Rough figures, taken from calculations and perturbed at random

Q: What does approximate HSE06 give for Hf on La's site next to Si on La's site in hexagonal La2O3 [P-3m1]?
A: The binding energy (positive if they attract) (Hf_La(+1) + Si_La(+1) → Hf_La–Si_La(+2)) is 0.1 eV.

Q: What does approximate HSE06 give for Te on Si's site next to a vacancy of Si in diamond cubic Si?
A: The binding energy evaluated at the valence band's top is 1.82 eV.

Q: What does approximate HSE06 give for the O_N-Ti_Al pair in wurtzite AlN?
A: The defect-pair binding energy for O_N(+1) + Ti_Al(0) → O_N–Ti_Al(+1) is 0.55 eV.

Q: What does approximate HSE06 give for the nearest-neighbour configuration of the V_Hf defect and Si substituting for Hf in hafnon, HfSiO4?
A: The binding energy of the neutral pair is 1.77 eV.

Task: estimate the approximate HSE06 result for the F_N-Mg_Ga pair in wurtzite GaN [P63mc].
Answer: binding energy evaluated at the conduction band's bottom 0.79 eV

Task: estimate the approximate HSE06 result for the nearest-neighbour configuration of the Sn-on-Ga substitution and the Ge_Ga substitutional defect in β-Ga2O3.
Answer: binding energy (positive if they attract) (between neutral defects) -0.7 eV

Task: estimate the approximate HSE06 result for a nearest-neighbor pair of a V_Si vacancy and a vacancy on the Si site in 4H-SiC (remark: v_Si–v_Si(-1) can rearrange into a lower defect; the host may rearrange around v_Si–v_Si(-1); v_Si can rearrange into a lower defect).
Answer: energy lowering upon pairing, v_Si(-1) + v_Si(0) → v_Si–v_Si(-1) 0.31 eV

Q: What does approximate HSE06 give for P on S's site next to Se on S's site in 2H-MoS2 [P63/mmc] (remark: P_S–Se_S(-1) has its parts in two layers)?
A: The binding energy (Fermi level at mid-gap) is 0.26 eV.

Q: What does approximate HSE06 give for a single Ga vacancy adjacent to the N-on-As substitution in zinc-blende GaAs [F-43m] (remark: v_Ga can rearrange into a lower defect)?
A: The pair binding energy (N_As(0) + v_Ga(-3) → N_As–v_Ga(-3)) is 0.6 eV.

Task: estimate the approximate HSE06 result for C on Al's site next to interstitial O in α-Al2O3 [R-3c] (remark: some electrons of C_Al–O_i(-5) may be the host's own; C_Al–O_i(-5) may not be converged; the host may rearrange around C_Al(-3)).
Answer: defect-pair binding energy for C_Al(-3) + O_i(-2) → C_Al–O_i(-5) 0.13 eV

Q: What does approximate HSE06 give for a nearest-neighbor pair of Si substituting for Hf and N substituting for O in o-HfO2 [Pca21] (remark: N_O–Si_Hf(-6) may not be converged; some electrons of N_O–Si_Hf(-6) may be the host's own)?
A: The energy released by the reaction N_O(-1) + Si_Hf(-2) + 3 e⁻ → N_O–Si_Hf(-6) is 0.6 eV.

Q: What does approximate HSE06 give for a C atom occupying a B site next to an extra, interstitial H atom in cubic BN?
A: The binding energy (positive if they attract) (C_B(+1) + H_i(-1) → C_B–H_i(0)) is 3.53 eV.

Q: What does approximate HSE06 give for the Ga_Ti-V_O pair in rutile (TiO2) (remark: sensitive to the host's soft mode)?
A: The binding energy at E_F = the host's own trapped electron's level is 0.19 eV.

Q: What does approximate HSE06 give for the first-neighbour pair formed by the H interstitial and Mg substituting for C in diamond (C)?
A: The defect-pair binding energy for Mg_C(0) + H_i(+1) → Mg_C–H_i(+1) is 3.44 eV.

Q: What does approximate HSE06 give for one As atom in place of a host Si atom in the first coordination shell of one O atom in an interstitial position in α-quartz SiO2 (remark: the host may rearrange around As_Si–O_i(-3); As_Si–O_i(-3) may not be converged)?
A: The reaction energy gain for As_Si(-1) + O_i(-2) → As_Si–O_i(-3) is -0.76 eV.

Q: What does approximate HSE06 give for a nearest-neighbor pair of an Al_Si substitution and substitutional aluminum on the silicon sublattice in β-Si3N4?
A: The charge-conserving binding energy for Al_Si(-1) + Al_Si(0) → Al_Si–Al_Si(-1) is 0.47 eV.

Q: What does approximate HSE06 give for Ga substituting for Ge with an empty O lattice site as its nearest neighbour in rutile GeO2 [P42/mnm]?
A: The binding energy with pair and constituents neutral is 3.07 eV.

Task: estimate the approximate HSE06 result for Nb on Zr's site next to interstitial F in monoclinic ZrO2 [P21/c] (remark: Nb_Zr–F_i can rearrange into a lower defect; the host may rearrange around F_i(0); F_i can rearrange into a lower defect).
Answer: binding energy associated with Nb_Zr(+1) + F_i(0) → Nb_Zr–F_i(+1) 0.1 eV

Q: What does approximate HSE06 give for the nearest-neighbour configuration of As at a site normally held by Si and Ga at a site normally held by Si in zinc-blende SiGe (an ordered alloy) (remark: As_Si–Ga_Si(0) can rearrange into a lower defect)?
A: The E_B (neutral) is 1.23 eV.

Q: What does approximate HSE06 give for the Al_Ga substitutional defect as a nearest neighbour of the H_i defect in InGaZnO4 [P2/m] (an ordered alloy)?
A: The complex binding energy with E_F at the conduction band's bottom is 0.67 eV.

Q: What does approximate HSE06 give for the nearest-neighbour pair of Al occupying one Sn site and a single In atom replacing Sn in rutile SnO2?
A: The binding energy, neutral complex from neutral partners is 0.24 eV.

Task: estimate the approximate HSE06 result for a complex of Cu replacing a Zn atom and substitutional In on the Zn sublattice in wurtzite ZnO.
Answer: binding energy (positive if they attract) (Cu_Zn(0) + In_Zn(+1) → Cu_Zn–In_Zn(+1)) -0.11 eV

Task: estimate the approximate HSE06 result for Si on the Ge sublattice adjacent to the S-on-Ge substitution in germanium.
Answer: pair binding energy (S_Ge(0) + Si_Ge(0) → S_Ge–Si_Ge(0)) 0.08 eV

Q: What does approximate HSE06 give for Zn in place of one Ga atom next to a V_In vacancy in In0.5Ga0.5As, with In and Ga in alternate (001) planes (the real alloy is mostly random) (remark: Zn_Ga–v_In(0) can rearrange into a lower defect; the host may rearrange around Zn_Ga–v_In(0); v_In can rearrange into a lower defect)?
A: The neutral-state association energy is 0.98 eV.